Surrogate-model predictions

{"formula": "BaWO4 (112)/Ca2Sn (001)", "xc": "ML-estimated r2SCAN+rVV10", "W_sep [J m-2]": 1.1}
{"formula": "Mo5Si3 (100)/Os (0001)", "xc": "ML-estimated r2SCAN+rVV10", "W_sep [J m-2]": 4.9}
{"formula": "Co2AlSi2 (0001)/Ni2Si (001)", "xc": "ML-estimated r2SCAN+rVV10", "W_sep [J m-2]": 3.2}
{"formula": "CoGe (001)/AlTi4N3 (0001)", "xc": "ML-estimated r2SCAN+rVV10", "W_sep [J m-2]": 4.6}
{"formula": "Al (100)/Mo5Ge3 (110)", "xc": "ML-estimated r2SCAN+rVV10", "W_sep [J m-2]": 3.2}
{"formula": "YB12 (100)/Sc4C3 (100)", "xc": "ML-estimated r2SCAN+rVV10", "remark": "this method failed a lab check: work of separation", "W_sep [J m-2]": 3.6}
{"formula": "Pm-3m YMg(110) on I41/amd ScVO4(101)", "xc": "ML-estimated r2SCAN+rVV10", "remark": "this method failed a lab check: work of separation", "W_sep [J m-2]": 2.2}
{"formula": "PtSn2 (110)/LaCu2 (10-10)", "xc": "ML-estimated r2SCAN+rVV10", "W_sep [J m-2]": 2.1}